# Estimates from a network trained on simulations (not simulated directly)

cubic Nb(100)/orthorhombic Cu₂MgSiSe₄(010) Schottky contact; ML-r2SCAN+rVV10 with HSE06 band edges (remark: this method failed a lab check); n-type barrier height: 1.09 eV
cubic TiN(100)/orthorhombic CaTiO₃(100) Schottky contact; ML-r2SCAN+rVV10 with HSE06 band edges (remark: this method failed a lab check); n-type barrier height: 0.18 eV
cubic NbN(100)/tetragonal SrZnF₄(001) Schottky contact; ML-r2SCAN+rVV10 with HSE06 band edges (remark: this method failed a lab check); n-type barrier height: 0.92 eV
cubic Mo(110)/tetragonal OsAl₂(001) Schottky contact; ML-r2SCAN+rVV10 with HSE06 band edges (remark: this method failed a lab check); n-type barrier height: 0.43 eV
orthorhombic PdSi(111)/orthorhombic Cu₂ZnSiS₄(110) Schottky contact, lattice match 2; ML-r2SCAN+rVV10 with HSE06 band edges (remark: this method failed a lab check); n-type barrier height: 1.69 eV
Pnma Ni2Si(001) on F-43m InAs(110); ML-r2SCAN+rVV10 with HSE06 band edges (remark: this method failed a lab check); n-type barrier height: -0.39 eV
cubic PaAs(100)/cubic ZnTe(100) Schottky contact; ML-r2SCAN+rVV10 with HSE06 band edges (remark: this method failed a lab check); n-type barrier height: 0.98 eV
hexagonal TaSi₂(101̄0)/cubic CdS(110) Schottky contact; ML-r2SCAN+rVV10 with HSE06 band edges (remark: this method failed a lab check); n-type barrier height: 0.18 eV
hexagonal Ti₃Al(0001)/orthorhombic Ca₃Ti₂O₇(100) Schottky contact; ML-r2SCAN+rVV10 with HSE06 band edges (remark: this method failed a lab check); n-type barrier height: 0.16 eV
trigonal Sb₂Te(0001)/tetragonal TlInSe₂(110) Schottky contact; ML-r2SCAN+rVV10 with HSE06 band edges (remark: this method failed a lab check); n-type barrier height: 0.58 eV
tetragonal Ti₅Se₄(100)/cubic PtAs₂(110) Schottky contact; ML-r2SCAN+rVV10 with HSE06 band edges (remark: this method failed a lab check); n-type barrier height: 0.31 eV
tetragonal TiSb₂(101)/cubic Na₂Te(111) Schottky contact; ML-r2SCAN+rVV10 with HSE06 band edges (remark: this method failed a lab check); n-type barrier height: 1.09 eV
hexagonal Ti₂AlN(0001)/hexagonal BeO(112̄0) Schottky contact; ML-r2SCAN+rVV10 with HSE06 band edges (remark: this method failed a lab check); n-type barrier height: 4.45 eV
hexagonal TaSi₂(0001)/hexagonal MoS₂(0001) Schottky contact; ML-r2SCAN+rVV10 with HSE06 band edges (remark: this method failed a lab check); n-type barrier height: 0.47 eV
cubic Co(100)/orthorhombic Ca₂Ge(100) Schottky contact; ML-r2SCAN+rVV10 with HSE06 band edges (remark: this method failed a lab check); n-type barrier height: 0.23 eV
trigonal NiTe₂(0001)/hexagonal PbI₂(0001) [4H polytype] Schottky contact; ML-r2SCAN+rVV10 with HSE06 band edges (remark: this method failed a lab check); n-type barrier height: 0.23 eV
Fd-3m TiW(100) [bcc (100)] on R-3m LiCoO2(10-14); ML-r2SCAN+rVV10 with HSE06 band edges (remark: this method failed a lab check); n-type barrier height: 1.44 eV
cubic ScAl₃(100)/hexagonal CdSe(101̄0) Schottky contact; ML-r2SCAN+rVV10 with HSE06 band edges (remark: this method failed a lab check); n-type barrier height: -0.12 eV
monoclinic Pd₅B₂(100)/rhombohedral Sr₃P₂O₈(0001) Schottky contact; ML-r2SCAN+rVV10 with HSE06 band edges (remark: this method failed a lab check); n-type barrier height: 4.38 eV
P-6m2 MoP(10-10) on P63/mmc InSe(0001); ML-r2SCAN+rVV10 with HSE06 band edges (remark: this method failed a lab check); n-type barrier height: 0.54 eV
cubic TbMg(110)/monoclinic Ta₂O₅(100) Schottky contact; ML-r2SCAN+rVV10 with HSE06 band edges (remark: this method failed a lab check; 4f levels left out); n-type barrier height: 0.38 eV
Fm-3m Pt(100) on I-4 ZnIn2Se4(100); ML-r2SCAN+rVV10 with HSE06 band edges (remark: this method failed a lab check); n-type barrier height: 0.93 eV
cubic CuS₂(110)/tetragonal AlInAs₂(100) [zincblende (110)] Schottky contact; ML-r2SCAN+rVV10 with HSE06 band edges (remark: this method failed a lab check); n-type barrier height: 0.84 eV
cubic ZrW₂(111)/orthorhombic BaPdS₂(110) Schottky contact; ML-r2SCAN+rVV10 with HSE06 band edges (remark: this method failed a lab check); n-type barrier height: 0.09 eV
Cmcm YGe3(010) on Fd-3m C(100); ML-r2SCAN+rVV10 with HSE06 band edges (remark: this method failed a lab check); n-type barrier height: 4.46 eV
hexagonal Sc₅Si₃(101̄0)/cubic NdN(100) Schottky contact; ML-r2SCAN+rVV10 with HSE06 band edges (remark: this method failed a lab check; 4f levels left out); n-type barrier height: -0.46 eV
hexagonal Cr₂AlC(0001)/hexagonal CuScO₂(112̄0) Schottky contact; ML-r2SCAN+rVV10 with HSE06 band edges (remark: this method failed a lab check); n-type barrier height: 1.56 eV
W(110) [Im3̄m]/hexagonal InGaO₃(101̄2) Schottky contact; ML-r2SCAN+rVV10 with HSE06 band edges (remark: this method failed a lab check); n-type barrier height: -0.21 eV
cubic YP(100)/tetragonal ZrO₂(001) Schottky contact; ML-r2SCAN+rVV10 with HSE06 band edges (remark: this method failed a lab check); n-type barrier height: 1.30 eV
cubic Mo(110)/cubic CeO₂(111) Schottky contact; ML-r2SCAN+rVV10 with HSE06 band edges (remark: this method failed a lab check); n-type barrier height: 0.74 eV
P-62m Yb3Si5(10-10) on Ia-3 Gd2O3(110); ML-r2SCAN+rVV10 with HSE06 band edges (remark: this method failed a lab check; 4f levels left out); n-type barrier height: 1.41 eV
hexagonal Zr(0001)/tetragonal NbBO₄(100) Schottky contact; ML-r2SCAN+rVV10 with HSE06 band edges (remark: this method failed a lab check); n-type barrier height: 0.44 eV